Estimates for ideal, clean interfaces

trigonal BaSb₂O₆(10-12) with a tetragonal TiGa₃(112) overlayer by surrogate r2SCAN+rVV10 (remark: this method failed a lab check: work of separation) → interface separation energy 1.84 J/m²
Rh(111) on TaN-ended TaN(11−21) (ε-TaN structure) by surrogate r2SCAN+rVV10 (remark: this method has passed no lab check, and failed one on pairs that react) → work of interfacial separation per unit area 4.08 J/m²
cubic GaN(111)A with a cubic ZrO₂(111) overlayer by surrogate r2SCAN+rVV10 → interface separation energy 2.21 J/m²
trigonal Ac₂O₃(01-11) with an orthorhombic K₂PtS₂(011) overlayer by surrogate r2SCAN+rVV10 → interface separation energy 0.65 J/m²
P4/mmm CoPt(001) on I-4 ZnGa2Te4(100) by surrogate r2SCAN+rVV10 (remark: this method failed a lab check: work of separation) → interface separation energy 1.78 J/m²
tetragonal Ag₂BaGeS₄(110) with an orthorhombic BaBr₂(001) overlayer by surrogate r2SCAN+rVV10 → interface separation energy 0.53 J/m²
tetragonal RbAgO(110) with an orthorhombic Au₂O₃(010) overlayer by surrogate r2SCAN+rVV10 → interface separation energy 1.68 J/m²
trigonal SiO₂(01-11) with a cubic Y₂C₃(110) overlayer by surrogate r2SCAN+rVV10 (remark: this method failed a lab check: work of separation) → interface separation energy 2.65 J/m²
orthorhombic Cu₃Al(100) with a cubic Mo(110) overlayer by surrogate r2SCAN+rVV10 → interface separation energy 4.06 J/m²
cubic TbHg(110) with a cubic Co(110) overlayer by surrogate r2SCAN+rVV10 → interface separation energy 3.14 J/m²
rhombohedral KSmS₂(10-14) with a tetragonal Cu₂ZnSiTe₄(001) overlayer by surrogate r2SCAN+rVV10 → interface separation energy 0.56 J/m²
tetragonal SrHBr(001) with a cubic CoCr₂O₄(100) overlayer by surrogate r2SCAN+rVV10 → interface separation energy 1.04 J/m²